CuScS2 (11-20)/Pb2OClF (001) junction; ML-r²SCAN+rVV10 (remark: this method failed a lab check); work of separation 0.75 J m⁻²